glassy Ni₀.₈₆Y₀.₁₄ / ML-r2SCAN (remark: a learned potential made the glass) / density 8.10 g/cm³
KLaW₂O₈ (C2/m), T = 300 K / ML-r2SCAN / isotopically pure lattice thermal conductivity 2.39 W/(m K)
Cs₂NaTl₄SbBr₈Cl₆ (P3m1) / ML-r2SCAN+rVV10 / hole mass 2.77 m_e
Al₂SnTe (I-42d) / ML-r2SCAN+rVV10, quasi-harmonic to first order / mean linear thermal expansion at 300 K by r2SCAN 6.1 10⁻⁶/K
Bi₁₅GaV₁₆O₆₄ (I-4m2) / ML-r2SCAN / mean electron mass 3.5 m_e
La₂RhSnIn (P2₁/m) / ML-r2SCAN / plasma frequency 2.30 eV
Hf3Te2 (R-3m) / ML-r2SCAN+rVV10 / plasma frequency 2.45 eV
CaMg₆SiO₈ (Fdd2) / ML-r2SCAN+U / mean electron mass 0.78 m_e